{"compound": "Al(110)–1L-SnSe₂ interface", "method": "ML-r2SCAN+rVV10 with HSE06 band edges", "remark": "this method failed a lab check", "Ec − EF at the interface [eV]": 0.4}
{"compound": "La₉HO₈ (110) surface", "space_group": "I4/mmm", "method": "ML-r2SCAN+rVV10", "work function [eV]": 2.5}
{"compound": "V3Rh on Si(001)", "method": "ML-r2SCAN with HSE06 band edges", "remark": "this method failed a lab check", "Ec − EF at the interface [eV]": 0.5}
{"compound": "SmNi₄B", "space_group": "P6/mmm", "method": "ML-r2SCAN meta-GGA", "E_form [eV atom⁻¹]": -0.4}
{"compound": "Ag₃Zn₂Ga₃S₈ (110) surface", "space_group": "P4̄", "method": "ML-r2SCAN meta-GGA", "γ_surf [J m⁻²]": 0.5}
{"compound": "Rb₆Ti₆Zn₃PtO₂₀", "space_group": "P1", "method": "ML-r2SCAN meta-GGA", "r2SCAN electronic dielectric constant": 3.5}
{"compound": "cubic PbTe(110) covered by tetragonal YPO₄(100)", "method": "ML-r2SCAN+rVV10 with HSE06 band edges", "valence band offset of YPO₄ with respect to PbTe [eV]": -3.9}
{"compound": "amorphous Mg72Al28 oxide", "method": "an ML model of a learned potential", "specific mass [g/cc]": 2.9}
{"compound": "InₓAl₁₋ₓAs (x = 0.75)–In₀.₇₅Al₀.₂₅As₀.₂₅P₀.₇₅ heterointerface, coherently strained to (001)-oriented InP", "method": "ML-HSE06 + SOC", "remark": "this method failed a lab check", "conduction band offset of In₀.₇₅Al₀.₂₅As₀.₂₅P₀.₇₅ with respect to In₀.₇₅Al₀.₂₅As [eV]": 0.3}
{"compound": "a-Sr₂₁.₆Si₁₅.₃Zn₅.₅O₅₇.₆", "method": "ML-r2SCAN+rVV10", "remark": "a learned potential made the glass", "gravimetric density [g/cc]": 4.0}
{"compound": "AlₓGa₁₋ₓP (x = 0.5625)–AlAs₁₋ₓPₓ (x = 0.6875) heterointerface, coherently strained to (001)-oriented AlAs₀.₅P₀.₅", "method": "ML-HSE06 + SOC", "remark": "this method failed a lab check", "conduction band offset of AlAs₀.₃₁₂₅P₀.₆₈₇₅ with respect to Al₀.₅₆₂₅Ga₀.₄₃₇₅P [eV]": -0.1}
{"compound": "V₅SiC₂", "space_group": "I4/mcm", "method": "ML-DFT-LDA", "modulus of rigidity [GPa]": 184}